Surrogate-model predictions

{"formula": "titanium(0001)/hafnium disilicide (111)", "xc": "ML-r²SCAN+rVV10", "remark": "this method has passed no lab check, and failed one on pairs that react", "interface separation energy [J/m^2]": 4.35}
{"formula": "P4/mmm CoPt(001) on P63/mmc WS2(0001)", "xc": "ML-r²SCAN+rVV10", "remark": "this method failed a lab check: work of separation", "work of separation per unit area [J/m^2]": 1.61}
{"formula": "film of LaZn(100) [Pm-3m] on platinum monogermanide (001) [Pnma]", "xc": "ML-r²SCAN+rVV10", "work of separation per unit area [J/m^2]": 2.82}
{"formula": "zinc(0001)/WSi-terminated pentatungsten trisilicide (110)", "xc": "ML-r²SCAN+rVV10", "remark": "this method has passed no lab check, and failed one on pairs that react", "interface separation energy [J/m^2]": 3.1}